Learned estimates of DFT results for materials that may not exist.

We ran ML-r2SCAN+rVV10 on P21/m TaSe3(10-1) on Fm-3m HfO2(110), fit 4 and found that its d_min (film–substrate) is 2.54 Å.
When the WC(10-10)/YPd3(100) interface is calculated with ML-r2SCAN+rVV10, the d_min (film–substrate) is 2.06 Å.
When the TiAlN2(110) [rock salt (100)]/BaTe(100) interface is calculated with ML-r2SCAN+rVV10, the d_min (film–substrate) is 3.02 Å.
We ran ML-r2SCAN+rVV10 on the SrSn(010)/SnO2(100) interface and found that its d_min (film–substrate) is 2.34 Å.
We ran ML-r2SCAN+rVV10 on the LaBr3(10-11)/HfSiO4(110) interface and found that its d_min (film–substrate) is 2.51 Å.
We ran ML-r2SCAN+rVV10 on Cmcm NiB(010) on P21/m ZrS3(001) and found that its d_min (film–substrate) is 2.29 Å.
We ran ML-r2SCAN+rVV10 on the Ta2O5(100)/NiSi2(110) interface and found that its d_min (film–substrate) is 1.79 Å.
When the Cu2ZnSnSe4(001)/CuGaSe2(101) interface is calculated with ML-r2SCAN+rVV10, the d_min (film–substrate) is 2.34 Å.
We ran ML-r2SCAN+rVV10 on the Mo2B(101)/BaTe2(100) interface and found that its d_min (film–substrate) is 2.62 Å.
We ran ML-r2SCAN+rVV10 on C2/m As2Te3(201) on R-3m RbLaS2(10-14) and found that its d_min (film–substrate) is 3.13 Å.
We ran ML-r2SCAN+rVV10 on the MnIr(112)/CuAlS2(101) interface and found that its d_min (film–substrate) is 2.26 Å.
We ran ML-r2SCAN+rVV10 on the Nb3B4(001)/hexagonal MoTe2(0001) interface and found that its d_min (film–substrate) is 2.76 Å.